Calculated results with some random noise added

formula, system, functional, binding energy (positive if they attract) (between neutral defects) [eV]
monoclinic HfO2, F on O's site next to Ti on Hf's site, approximate HSE06, 2.37